K₁₀In₄Bi₂Se₁₃(11-1) (C2/c, No. 15) | ML-r²SCAN+rVV10 | γ_surf 0.34 J m-2
RbSnSb(001) (Pnma, No. 62) | ML-r²SCAN | γ_surf 0.14 J m-2
ScRhSb₂(110) (Pnma, No. 62) | ML-r²SCAN | γ_surf 0.84 J m-2
Ti2Ta (P-1), (1-10) surface | ML-r²SCAN+rVV10 | γ_surf 2.42 J m-2
SrCdS₂(010) (Pca2₁, No. 29) | ML-r²SCAN+rVV10 | γ_surf 0.69 J m-2
MgTiO₃(01-15) (R-3, No. 148) | ML-r²SCAN | γ_surf 1.22 J m-2
K₂HgSnSe₄(100) (I-42m, No. 121) | ML-r²SCAN | γ_surf 0.22 J m-2
Hf₄Ge₂As₂O(11-20) (R3m, No. 160) | ML-GGA-PBEsol | γ_surf 1.36 J m-2
La3TbSi8 (R32), (11-20) surface | ML-r²SCAN | γ_surf 0.88 J m-2
C₂H₁₈N₈O₈P₂(110) (P-1, No. 2) | ML-r²SCAN+rVV10 | γ_surf 0.24 J m-2
UNi₂(10-10) (P6₃/mmc, No. 194) | ML-r²SCAN | γ_surf 1.86 J m-2
Y₃Au₄Pd₂(100) (Amm2, No. 38) | ML-r²SCAN+rVV10 | γ_surf 1.42 J m-2
HfRhPtAl(001) (I-4m2, No. 119) | ML-r²SCAN | γ_surf 2.12 J m-2
CdSeO₄(011) (Cmcm, No. 63) | ML-r²SCAN | γ_surf 0.44 J m-2
ScGe₇N₁₀(20-23) (P6₃/mmc, No. 194) | ML-r²SCAN | γ_surf 1.42 J m-2
TiVC₂(221) (Fm-3m, No. 225) | ML-r²SCAN | γ_surf 2.21 J m-2
Ni3Ru2 (P-1), (102) surface | ML-r²SCAN | γ_surf 2.37 J m-2
Mg₁₁GaMo₆O₂₄(10-1) (P1, No. 1) | ML-r²SCAN | γ_surf 1.32 J m-2
Ti3NiBi (P3m1), (0001) surface | ML-r²SCAN | γ_surf 1.02 J m-2
Ca6Mg7H26 (C2/m), (131) surface | ML-r²SCAN | γ_surf 0.58 J m-2
Al₂BN₃(132) (Cmc2₁, No. 36) | ML-r²SCAN | γ_surf 1.94 J m-2
IrWSe₅(101) (P2₁, No. 4) | ML-r²SCAN+rVV10 | γ_surf 0.39 J m-2
Ag₄TeSe₅(111) (Pm, No. 6) | ML-r²SCAN+rVV10 | γ_surf 0.40 J m-2
InAlP2 (Pna21), (010) surface | ML-r²SCAN+rVV10 | γ_surf 0.90 J m-2